Predictions of a model fitted to DFT for real and hypothetical materials (not calculations):

We ran ML-r²SCAN on LuAuO3 (P21/m) (remark: without LO-TO splitting) and found that its ω<sub>max</sub>(Γ) is 675 cm-1.
When Ca and Sr on each other's sites in SrCa2Y7Ge3Pt10 (P3m1) (charge: 0) is calculated with ML-r²SCAN, the swap energy ΔE<sub>swap</sub> for two nearby atoms is -0.19 eV.
We ran ML-r2SCAN, quasi-harmonic to first order on Gd<sub>2</sub>SiCl (P6<sub>3</sub>/mmc) and found that its r²SCAN orientation-averaged coefficient of linear thermal expansion at 300 K is 13.5 ppm/K.
We ran ML-r²SCAN on Sc<sub>3</sub>NiMg<sub>2</sub> (P4/mmm) and found that its unscreened plasma frequency is 3.86 eV.
We ran ML-r2SCAN+rVV10 on a cubic sodium fluoride (100)/rhombohedral barium hexafluorosilicate (11-20) junction (remark: this method failed a lab check) and found that its work per unit area to separate the interface into two free surfaces is 0.31 J/m2.
We ran ML-r²SCAN on SrY<sub>2</sub>In (P4/mmm) and found that its formation energy from the elements is -0.25 eV/atom.
When the point defect N<sub>Se</sub> in Mg<sub>2</sub>Cd<sub>3</sub>Se<sub>5</sub> (I-4m2) is calculated with an ML model of the study of a defect (r2SCAN+rVV10, against HSE06's band edges, with one trapped carrier's self-interaction removed) (remark: further charges may be stable), the defect formation energy at mid-gap under the most favorable growth conditions is 2.38 eV.
We ran ML-RPBE on a (110) slab of MgRuIr<sub>4</sub> (I4/mcm) and found that its specific surface energy is 2.03 J/m2.
We ran ML-r2SCAN+rVV10 on a (100) slab of C<sub>2</sub>O<sub>5</sub> (P2<sub>1</sub>/c) (from the bulk band edges) and found that its VBM depth below vacuum is 8.93 eV.
When Fm-3m VH2(111) on R-3 Y6WO12(01-12) is calculated with ML-r2SCAN+rVV10 with HSE06 band edges (remark: this method failed a lab check), the electron injection barrier is 0.97 eV.
When Cs<sub>7</sub>Au<sub>5</sub>O<sub>2</sub> (Immm) is calculated with ML-HSE06, the predicted E<sub>gap</sub> is 1.70 eV.
We ran ML-r²SCAN on Fr<sub>2</sub>KEuF<sub>6</sub> (Fm-3m) and found that its electron effective mass is 28 m_0.
When a (100) slab of Zr<sub>3</sub>Al<sub>3</sub>N (Fd-3m) is calculated with ML-RPBE, the DFT-RPBE adsorption energy E<sub>ads</sub> of H is -0.80 eV.
When a (110) slab of CaCuZn<sub>3</sub> (Cmcm) is calculated with ML-r2SCAN+rVV10, the specific surface energy is 1.13 J/m2.
We ran ML-r2SCAN+U on CuNi<sub>3</sub>W<sub>8</sub>O<sub>28</sub> (C2/m) and found that its electron effective mass is 9.1 m_0.
We ran ML-r2SCAN+rVV10 with HSE06 band edges on the point defect Sr<sub>Si</sub> in NaSr<sub>3</sub>SiS<sub>3</sub> (P-1) (defect formation energy minimized over growth conditions) (remark: further charges may be stable) and found that its defect formation enthalpy with the Fermi energy at midgap is 2.49 eV.
When SrLaGa<sub>2</sub>Sn<sub>2</sub> (P6<sub>3</sub>/mmc) is calculated with ML-r²SCAN, the shear modulus G is 34.6 GPa.
When SbV<sub>3</sub>O<sub>9</sub> (Cc) is calculated with ML-HSE06, the predicted E<sub>gap</sub> is 2.91 eV.
We ran ML-r²SCAN on the (111) surface of ZrMg2 (P4/mmm) and found that its specific surface energy is 1.19 J/m2.
We ran ML-r2SCAN+U+rVV10 on C<sub>10</sub>H<sub>22</sub>MnHf<sub>4</sub>O<sub>16</sub>P<sub>4</sub> (P-1) and found that its formation energy from the elements is -1.35 eV/atom.
When melt-quenched amorphous Al<sub>0.46</sub>Y<sub>0.24</sub>Sc<sub>0.17</sub>Si<sub>0.13</sub>O<sub>1.56</sub> is calculated with ML-r²SCAN (remark: a learned potential made the glass), the energy of formation per atom is -3.37 eV/atom.
We ran ML-r2SCAN with HSE06 band edges on the point defect Y<sub>Te</sub> in Mg<sub>4</sub>W<sub>3</sub>TeO<sub>16</sub> (P2) (defect formation energy minimized over growth conditions) (remark: further charges may be stable) and found that its defect formation enthalpy with the Fermi energy at midgap is 3.84 eV.
When Bi<sub>2</sub>TeSe<sub>5</sub> (Cmcm) is calculated with ML-r2SCAN+D4, the predicted E<sub>gap</sub> is 0.11 eV.
When KNaBeF<sub>4</sub> (P6<sub>3</sub>) is calculated with ML-r²SCAN, the ε<sub>s</sub> is 5.44.